# Neural-network predictions for possibly hypothetical materials (not first-principles results)

We ran ML-r2SCAN+rVV10 on CaHI(001) [P4/nmm] with a SrPd2(100) [Fd-3m] overlayer (remark: this method failed a lab check) and found that its work of separation per unit area is 0.49 J/m2.

We ran ML-r2SCAN+rVV10 on Cd7BeTe8 (Cmce, orthorhombic) and found that its static dielectric constant ε0 is 10.6.

When a BaxSr1−xZrO3 (x = 0.5)/SrxPb1−xSnO3 (x = 0.5) heterostructure, coherently strained to (001)-oriented LaInO3 is calculated with an ML model of a dielectric-dependent hybrid + spin-orbit coupling (remark: this method failed a lab check), the valence band step from Sr0.5Pb0.5SnO3 to Ba0.5Sr0.5ZrO3 is -0.82 eV.

We ran ML-DFT-r2SCAN on Os3RuO8 (P2/m, monoclinic) and found that its shear modulus of elasticity is 125 GPa.

We ran ML-r2SCAN+rVV10 on Be2Rb8Sb3As (R-3m, rhombohedral) and found that its shear modulus of elasticity is 7.0 GPa.

We ran ML-r2SCAN+U on FeZn7MnMg7O16(110) (P-1, triclinic) and found that its surface energy per unit area is 1.01 J/m2.

We ran ML-r2SCAN with HSE06 band edges on antisite Y on the Fe sublattice in Fe4Y2Sr6O15 (C2, monoclinic) (growth conditions giving the lowest defect formation energy) (remark: further charges may be stable) and found that its defect formation energy at mid-gap is 0.97 eV.

When GaAuMn (Cmcm, orthorhombic) is calculated with ML-DFT-r2SCAN, the unscreened plasma frequency is 4.61 eV.

We ran ML-r2SCAN+U+rVV10 on MnNaBrCl2 (R-3m, rhombohedral) and found that its conduction-band effective mass is 4.2 m0.

We ran ML-r2SCAN+rVV10 on monolayer ZrSe2 on ZrTe2 and found that its unrelaxed separation energy per unit area is 0.25 J/m2.

We ran ML-DFT-HSE06 on a-S-As (49 at.% As, balance S) (remark: a learned potential made the glass) and found that its estimated gap without tail states is 2.47 eV.

We ran ML-r2SCAN+rVV10 on Hf(0001) on LaGaO3(120) (orthorhombic perovskite structure) (remark: this method failed a lab check) and found that its interface separation energy is 2.98 J/m2.

We ran ML-r2SCAN+rVV10 on amorphous Sn77Y14Zn9 oxide (remark: a learned potential made the glass) and found that its mass density is 6.35 g/cc.

We ran ML-DFT-r2SCAN on Ru6CaAs4(0001) (P-6m2, hexagonal) and found that its Ead of H using r²SCAN is -0.92 eV.

We ran ML-DFT-HSE06 on SrLaB3O7 (Cmme, orthorhombic) and found that its electronic dielectric constant is 3.30.

When a Cl atom occupying a Se lattice site in InSe (P63/mmc, hexagonal) is calculated with ML-DFT-HSE06 (remark: further charges may be stable), the (+/0) charge transition level above the VBM is 1.18 eV.